Properties predicted by machine learning for real and hypothetical materials.

trigonal IrSeF in P3m1, No. 156 by ML-r2SCAN + spin-orbit coupling -> valence spin splitting coefficient α 0.565 eV Å
triclinic C16H38N4O4 in P-1, No. 2 by ML-r2SCAN + spin-orbit coupling -> valence spin splitting coefficient α 0.000 eV Å
monoclinic Li3Ba2TaN4 in C2/c, No. 15 by ML-r2SCAN + spin-orbit coupling -> valence spin splitting coefficient α 0.000 eV Å
triclinic C26H36As2O2 in P-1, No. 2 by ML-r2SCAN + spin-orbit coupling -> valence spin splitting coefficient α 0.000 eV Å
Al4SiGeSe14 in C2/m by ML-r2SCAN + spin-orbit coupling -> valence spin splitting coefficient α 0.000 eV Å
monoclinic Fr2BaCaNb2S8 in P21/m, No. 11 by ML-r2SCAN + spin-orbit coupling -> valence spin splitting coefficient α 0.000 eV Å
triclinic C12H16Br2N4O5 in P-1, No. 2 by ML-r2SCAN + spin-orbit coupling -> valence spin splitting coefficient α 0.000 eV Å
monoclinic LiAlBr4 in P2/m, No. 10 by ML-r2SCAN + spin-orbit coupling -> valence spin splitting coefficient α 0.000 eV Å
trigonal BiYWO6 in P-31c, No. 163 by ML-r2SCAN + spin-orbit coupling -> valence spin splitting coefficient α 0.000 eV Å
orthorhombic Sr3LaY2P3H6 in Pmn21, No. 31 by ML-r2SCAN + spin-orbit coupling -> valence spin splitting coefficient α 0.105 eV Å
orthorhombic Fr2SiP2 in Ibam, No. 72 by ML-r2SCAN + spin-orbit coupling -> valence spin splitting coefficient α 0.000 eV Å
cubic MgZrRhTl in F-43m, No. 216 by ML-r2SCAN + spin-orbit coupling -> valence spin splitting coefficient α 0.123 eV Å
rhombohedral Pb2ZrTiO6 in R3m, No. 160 by ML-r2SCAN + spin-orbit coupling -> valence spin splitting coefficient α 0.330 eV Å
Li3Ca3ZnCl2F9 in Pm-3m by ML-r2SCAN + spin-orbit coupling -> valence spin splitting coefficient α 0.000 eV Å
Cs9Ca6Br7Cl14 in P-1 by ML-r2SCAN + spin-orbit coupling -> valence spin splitting coefficient α 0.000 eV Å
monoclinic Na2RbK3Br6 in C2/m, No. 12 by ML-r2SCAN + spin-orbit coupling -> valence spin splitting coefficient α 0.000 eV Å
C13Cl13AgN4O3S in P-1 by ML-r2SCAN + spin-orbit coupling -> valence spin splitting coefficient α 0.000 eV Å
orthorhombic ScSbSe in Pnma, No. 62 by ML-r2SCAN + spin-orbit coupling -> valence spin splitting coefficient α 0.000 eV Å
rhombohedral Li3AgS2 in R-3c, No. 167 by ML-r2SCAN + spin-orbit coupling -> valence spin splitting coefficient α 0.000 eV Å
orthorhombic MgOsSe4 in Pna21, No. 33 by ML-r2SCAN + spin-orbit coupling -> valence spin splitting coefficient α 0.179 eV Å
monoclinic TlGa3(BO3)4 in P21/c, No. 14 by ML-r2SCAN + spin-orbit coupling -> valence spin splitting coefficient α 0.000 eV Å
tetragonal CuMgGa2S4 in I-4, No. 82 by ML-r2SCAN + spin-orbit coupling -> valence spin splitting coefficient α 0.076 eV Å
rhombohedral Rb2ThU3O12 in R-3m, No. 166 by ML-r2SCAN + spin-orbit coupling -> valence spin splitting coefficient α 0.000 eV Å
GaIrS3 in P21/m by ML-r2SCAN + spin-orbit coupling -> valence spin splitting coefficient α 0.000 eV Å
monoclinic KSc(CO3)2 in C2/c, No. 15 by ML-r2SCAN + spin-orbit coupling -> valence spin splitting coefficient α 0.000 eV Å
monoclinic C10H20F2As4Yb in P21/c, No. 14 by ML-r2SCAN + spin-orbit coupling -> valence spin splitting coefficient α 0.000 eV Å
rhombohedral CaHf(BO3)2 in R-3, No. 148 by ML-r2SCAN + spin-orbit coupling -> valence spin splitting coefficient α 0.000 eV Å
hexagonal ScCl3 in P63/mmc, No. 194 by ML-r2SCAN + spin-orbit coupling -> valence spin splitting coefficient α 0.000 eV Å
InTiSbO6 in P-31c by ML-r2SCAN + spin-orbit coupling -> valence spin splitting coefficient α 0.000 eV Å
rhombohedral Ba7Ca(FeO3)6 in R-3, No. 148 by ML-r2SCAN + spin-orbit coupling -> valence spin splitting coefficient α 0.000 eV Å
monoclinic CsCrSnS4 in Pm, No. 6 by ML-r2SCAN + spin-orbit coupling -> valence spin splitting coefficient α 0.069 eV Å
rhombohedral HfSn15S32 in R-3m, No. 166 by ML-r2SCAN + spin-orbit coupling -> valence spin splitting coefficient α 0.000 eV Å